Machine-learning estimates for possibly hypothetical materials

We ran ML-r²SCAN+rVV10 on Sr₁₂Ti₄Sn₉N₉ (P2₁/m, monoclinic) and found that its estimated bandgap energy is 0.0 eV.

When a-Si₀.₈Sc₀.₂O₁.₂N₀.₄₇ is calculated with ML-r²SCAN+rVV10 (remark: a learned potential made the glass), the per-atom formation energy is -2.5 eV atom⁻¹.

We ran ML-r²SCAN+rVV10 with HSE06 band edges on Fm-3m Fe3Si(111) on R-3m Ba3P2O8(0001) (remark: this method failed a lab check) and found that its Φ_Bn is 2.4 eV.

When the (10-14) surface of PrPaC2 (R-3m) is calculated with ML-DFT-r2SCAN, the E_vac − E_F is 2.7 eV.